crystal  symmetry  method  transverse sound speed [km/s]
YMgCoZn  No. 216  ML-r²SCAN  2.7
Y4Ag3Ru  P4/mmm  ML-r²SCAN  2.1
Ga(SeH)Se  No. 9  ML-r²SCAN  1.7
MoGe5Zn4  P4/mmm  ML-r²SCAN  2.4
Zn6In14Ru3  No. 12  ML-r²SCAN  1.9
Rb2Al2Sb3  No. 12  ML-r2SCAN+rVV10  1.9
InSc2Zr3N6  No. 12  ML-r²SCAN  4.6
Ca2AlSiAs  No. 11  ML-r2SCAN+rVV10  3.1
Na2FeRh3O7  No. 194  ML-r2SCAN+U  3.0
Sr9Fe2N8  C2/m  ML-r²SCAN  2.6
Ni2TaSi  No. 225  ML-r²SCAN  1.9
Ti2Ni3P3  No. 62  ML-r²SCAN  3.9
Sr8Ca4La6Ga3Rh3  No. 156  ML-r²SCAN  1.7
Mg4Pd5Ag  No. 227  ML-r²SCAN  2.1
C6H4CsBrO3  No. 2  ML-r2SCAN+rVV10  1.5
LuScCu2Ge2  C2221  ML-r²SCAN  2.9
CaB2TeO6  No. 9  ML-r²SCAN  3.1
Hf2CuP  No. 38  ML-r²SCAN  2.9
Ba2Au4Zn3Ga  No. 115  ML-r²SCAN  1.16
Ta11Ti3Cd3PtW9  Cm  ML-r²SCAN  2.1
SrIrO3  No. 194  ML-r²SCAN  2.3
Fe2Bi2Ru2Se9O3  No. 163  ML-r2SCAN+U  2.0
RaCrF4  No. 12  ML-r2SCAN+U  1.8
AlIr2Sn2  No. 164  ML-r²SCAN  2.3
Y2TiIr3PtRh2  C2  ML-r²SCAN  2.4
Y6Ho3Co9Ni5Sn3  No. 187  ML-r²SCAN  2.2
Zr4Si2S  P3m1  ML-r²SCAN  3.5
YMg24Ru6S3I2  I422  ML-r2SCAN+rVV10  2.8
Ag2NiGaF8  No. 10  ML-r2SCAN+U  1.6
Sc4GaS3  No. 166  ML-r2SCAN+rVV10  3.7
La3LiGeS7  No. 173  ML-r²SCAN  2.8
YCo2SiP  No. 10  ML-r²SCAN  4.0